Machine-learning estimates, not calculations

Q: What does surrogate r²SCAN+rVV10 give for HoAs (100) on Ag (111)?
A: The work of separation (WoS) is 1.35 J/m^2.

Task: estimate the surrogate r²SCAN+rVV10 result for PtSn₂ (110) on hexagonal NbN (101̄0).
Answer: work of separation (WoS) 0.83 J/m^2

Q: What does surrogate r²SCAN+rVV10 give for Li (100) on MgO (100) (remark: this method failed a lab check: work of separation)?
A: The work of separation (WoS) is 0.49 J/m^2.

Q: What does surrogate r²SCAN+rVV10 give for Fm-3m NdTe(100) on P63/mmc MnSb(10-10)?
A: The work of separation (WoS) is 1.04 J/m^2.

Task: estimate the surrogate r²SCAN+rVV10 result for CaMnO₃ (010) on BP (100).
Answer: work of separation (WoS) 2.61 J/m^2

Q: What does surrogate r²SCAN+rVV10 give for Fm-3m Cu(100) on Imm2 Cu2SnTe3(101)?
A: The work of separation (WoS) is 1.65 J/m^2.

Task: estimate the surrogate r²SCAN+rVV10 result for TlErS₂ (0001) on P (010).
Answer: work of separation (WoS) 0.21 J/m^2

Task: estimate the surrogate r²SCAN+rVV10 result for SrRuO₃ (010) on HoTl (110).
Answer: work of separation (WoS) 4.42 J/m^2

Q: What does surrogate r²SCAN+rVV10 give for InSb (100) on Ba₂PbO₄ (001)?
A: The work of separation (WoS) is 0.77 J/m^2.

Q: What does surrogate r²SCAN+rVV10 give for Rh (111) on VNi₃ (001)?
A: The work of separation (WoS) is 5.71 J/m^2.

Q: What does surrogate r²SCAN+rVV10 give for SrF₂ (111) on Na₃P (0001)?
A: The work of separation (WoS) is 0.42 J/m^2.

Task: estimate the surrogate r²SCAN+rVV10 result for Pnma NiSi(111) on Pnnm CuSe2(010).
Answer: work of separation (WoS) 1.86 J/m^2